Estimates for ideal, clean interfaces

ML-predicted r2SCAN+rVV10 gives Nb₂AlC(0001) [P6₃/mmc]/platinum(111) [Fm3̄m] an interface separation energy of 6.1 J/m2. ML-predicted r2SCAN+rVV10 predicts that I4/mmm ZrAl3(001) on Fm-3m Co2MnSi(111) has an interface separation energy of 4 J/m2. ML-predicted r2SCAN+rVV10 gives disilicon dinitride oxide (100) [Cmc2₁]/neodymium orthoborate (011) [Pnma] an interface separation energy of 1.9 J/m2. ML-predicted r2SCAN+rVV10 predicts that Mo₂GaC(0001) [P6₃/mmc]/molybdenum digermanide (001) [Pnma] has an interface separation energy of 4.3 J/m2. ML-predicted r2SCAN+rVV10 predicts that molybdenum diphosphide (010) [Cmc2₁]/titanium(101̄0) [P6₃/mmc] has an interface separation energy of 4.2 J/m2. ML-predicted r2SCAN+rVV10 gives TmIn₃(111) [Pm3̄m]/lead(II) oxide (100) [Pbcm] (remark: this method failed a lab check: work of separation) an interface separation energy of 0.5 J/m2. ML-predicted r2SCAN+rVV10 gives lutetium orthovanadate (100) [I4₁/amd]/CsS(011) [Immm] an interface separation energy of 0.4 J/m2. ML-predicted r2SCAN+rVV10 predicts that copper diselenide (010) [Pnnm]/CuAu₃(111) [Pm3̄m] has an interface separation energy of 1.1 J/m2. ML-predicted r2SCAN+rVV10 predicts that P-6m2 MoC(10-10) on Cmcm TiSi2(010) has an interface separation energy of 4.3 J/m2. ML-predicted r2SCAN+rVV10 predicts that pentamolybdenum trisilicide (110) [I4/mcm]/V₃Sb(110) [Pm3̄n] has an interface separation energy of 5.4 J/m2. ML-predicted r2SCAN+rVV10 gives nickel subsulfide (101̄1) [R32]/lead(100) [Fm3̄m] an interface separation energy of 1 J/m2. ML-predicted r2SCAN+rVV10 predicts that trinickel silicide (111) [Pm3̄m]/SrCaGe(001) [Pnma] (remark: this method failed a lab check: work of separation) has an interface separation energy of 2 J/m2. ML-predicted r2SCAN+rVV10 gives LaPb₃(100) [Pm3̄m]/molybdenum(100) [Im3̄m] an interface separation energy of 2.8 J/m2. ML-predicted r2SCAN+rVV10 predicts that F-43m ZnTe(110) on F-43m AlSb(100) has an interface separation energy of 0.7 J/m2. ML-predicted r2SCAN+rVV10 predicts that cobalt(101̄0) [P6₃/mmc]/CaAgAs(0001) [P6̄2m] (remark: this method failed a lab check: work of separation) has an interface separation energy of 1.3 J/m2. ML-predicted r2SCAN+rVV10 gives Sc₃InN(100) [Pm3̄m]/V₈N(100) [P4₂/mnm] an interface separation energy of 3.6 J/m2.